Learned estimates of DFT results for known or invented materials (not simulated directly).

BaF₁₁HgK₇ (Pcca, No. 54) was studied in ML-r2SCAN shifted to the HSE06 gap, where its efficiency of an ideal solar cell 0.5 μm thick by direct absorption equals 0.0 %.